At the ML-r2SCAN+rVV10 with HSE06 band edges level, the GeSe monolayer/CuZn(110) interface (remark: this method failed a lab check) shows an electron barrier of 1.0 eV.
At the ML-r2SCAN+rVV10 with HSE06 band edges level, the MoSe2 monolayer/W(110) interface (remark: this method failed a lab check) shows an electron barrier of 0.8 eV.
At the ML-r2SCAN+rVV10 with HSE06 band edges level, the WSSe monolayer (Se side down)/Tl(10-10) interface (remark: this method failed a lab check) shows an electron barrier of 0.6 eV.
According to ML-r2SCAN+rVV10 with HSE06 band edges, the GeS monolayer/Nb(100) interface (remark: this method failed a lab check) has an electron barrier of 1.1 eV.
According to ML-r2SCAN+rVV10 with HSE06 band edges, the Sb2Te3 monolayer/Y(0001) interface (remark: this method failed a lab check) has an electron barrier of -0.1 eV.
According to ML-r2SCAN+rVV10 with HSE06 band edges, the SnO monolayer/Cu(111) interface (remark: this method failed a lab check) has an electron barrier of 1.5 eV.
At the ML-r2SCAN+rVV10 with HSE06 band edges level, monolayer ZrS2 on AuAl2(111) (remark: this method failed a lab check) shows an electron barrier of 0.4 eV.
At the ML-r2SCAN+rVV10 with HSE06 band edges level, monolayer WSSe (S side down) on Ru(11-20) (remark: this method failed a lab check) shows an electron barrier of 0.8 eV.
According to ML-r2SCAN+rVV10 with HSE06 band edges, the Bi2Te3 monolayer/Ir(111) interface (remark: this method failed a lab check) has an electron barrier of -0.6 eV.
At the ML-r2SCAN+rVV10 with HSE06 band edges level, the GaS monolayer/AuIn2(111) interface (remark: this method failed a lab check) shows an electron barrier of 0.6 eV.
At the ML-r2SCAN+rVV10 with HSE06 band edges level, the MoSSe monolayer (S side down)/TiSe2 interface (remark: this method failed a lab check) shows an electron barrier of 1.0 eV.
According to ML-r2SCAN+rVV10 with HSE06 band edges, monolayer HfS2 on TaC(100) (remark: this method failed a lab check) has an electron barrier of 0.3 eV.